Machine-learning estimates, not calculations

Q: What does estimated HSE06 give for the Sc_Al-O_i complex in alpha-Al2O3 (R-3c)?
A: The binding energy associated with Sc_Al(0) + O_i(-2) → Sc_Al–O_i(-2) is 0.93 eV.

Q: What does ML-HSE06 give for Al in place of one Ge atom next to Mg replacing a Ge atom in quartz-type GeO2?
A: The pair binding energy (Al_Ge(-1) + Mg_Ge(-2) → Al_Ge–Mg_Ge(-3)) is -1.64 eV.

Task: estimate the estimated HSE06 result for a Re_Mo substitution paired with a Ta atom occupying a Mo site in 2H-MoS2 (P63/mmc).
Answer: pair binding energy at total charge -1 -0.06 eV

Q: What does ML-estimated HSE06 give for Nb in place of one Si atom paired with a Zr atom occupying a Si site in beta-Si3N4 (P63/m)?
A: The binding energy of the pair in charge state -2 is 0.48 eV.

Q: What does estimated HSE06 give for a titanium vacancy beside a strontium atom occupying a titanium site in anatase TiO2?
A: The reaction energy gain for Sr_Ti(0) + v_Ti(0) → Sr_Ti–v_Ti(0) is 1.56 eV.

Q: What does estimated HSE06 give for Al on Sn's site next to Re on Sn's site in litharge-type SnO?
A: The reaction energy gain for Al_Sn(-1) + Re_Sn(+2) → Al_Sn–Re_Sn(+1) is 0.63 eV.

Q: What does ML-predicted HSE06 give for Au on C's site next to interstitial Li in 3C-SiC (F-43m)?
A: The binding energy (positive if they attract) (between neutral defects) is 2.14 eV.

Q: What does ML-estimated HSE06 give for a single Cl atom replacing O adjacent to Nb on the Zr sublattice in monoclinic ZrO2?
A: The energy released by the reaction Cl_O(+3) + Nb_Zr(+1) → Cl_O–Nb_Zr(+4) is -0.42 eV.

Q: What does ML-predicted HSE06 give for Na on B's site next to a vacancy of As in zinc-blende BAs?
A: The energy lowering upon pairing, Na_B(-2) + v_As(0) → Na_B–v_As(-2) is 2.64 eV.

Q: What does ML-estimated HSE06 give for the K_Y-V_Y pair in cubic Y2O3 (Ia-3)?
A: The binding energy with the Fermi level at the conduction band's bottom is -1.29 eV.

Q: What does ML-estimated HSE06 give for the S_Ge substitutional defect directly beside one Na atom in place of a host Ge atom in diamond-cubic Ge (Fd-3m)?
A: The binding energy for all-neutral constituents is 2.78 eV.

Task: estimate the ML-predicted HSE06 result for Ti in place of one Sn atom beside Ca in place of one Sn atom in rutile SnO2 (P42/mnm).
Answer: neutral binding energy 0.83 eV

Q: What does surrogate HSE06 give for N substituting for Si as a nearest neighbour of a single Si vacancy in zinc-blende SiGe (F-43m) (an ordered alloy)?
A: The pair binding energy for a Fermi level at the valence band's top is 0.35 eV.

Q: What does ML-estimated HSE06 give for K on B's site next to Si on B's site in c-BN?
A: The binding energy for E_F pinned at the conduction band's bottom is 1.27 eV.

Task: estimate the ML-estimated HSE06 result for interstitial Cu next to interstitial Si in alpha-quartz SiO2.
Answer: fixed-charge binding energy for Cu_i(+1) + Si_i(+2) → Cu_i–Si_i(+3) -1.64 eV

Q: What does estimated HSE06 give for Ti on Hf's site next to interstitial Na in HfZrO4 (Pc) (an ordered alloy)?
A: The binding energy of the complex formed via Ti_Hf(-2) + Na_i(+1) → Ti_Hf–Na_i(-1) is 0.88 eV.

Task: estimate the surrogate HSE06 result for zinc replacing a silicon atom paired with a sodium atom at an interstitial site in orthorhombic Si2N2O.
Answer: binding energy with the Fermi level at the conduction band's bottom -0.29 eV

Task: estimate the estimated HSE06 result for Si on P's site next to Sr on Ga's site in zinc-blende GaP.
Answer: binding energy evaluated at the valence band's top 0.86 eV

Q: What does estimated HSE06 give for La on In's site next to Ta on In's site in zinc-blende InP (F-43m)?
A: The binding energy for La_In(0) + Ta_In(+1) → La_In–Ta_In(+1) is 0.1 eV.

Q: What does ML-HSE06 give for the nearest-neighbour pair of substitutional La on the Zn site and the Sb-on-Zn substitution in wurtzite ZnO?
A: The binding energy (Fermi level at mid-gap) is -1.02 eV.

Task: estimate the surrogate HSE06 result for a complex of Hf on the W sublattice and interstitial F at nearest-neighbour separation in 2H-WS2 (P63/mmc).
Answer: energy released by the reaction Hf_W(0) + F_i(-1) → Hf_W–F_i(-1) 0.51 eV

Q: What does ML-estimated HSE06 give for the As_F-Sr_Ca complex in CaF2 (Fm-3m)?
A: The neutral-state association energy is 0.4 eV.

Q: What does estimated HSE06 give for interstitial Cr next to C at a site normally held by Ga in β-Ga2O3?
A: The binding energy for C_Ga(+1) + Cr_i(+3) → C_Ga–Cr_i(+4) is 0.26 eV.

Task: estimate the ML-predicted HSE06 result for the Pd_Si-S_Si complex in silicon.
Answer: fixed-charge binding energy for Pd_Si(-1) + S_Si(+1) → Pd_Si–S_Si(0) 1.72 eV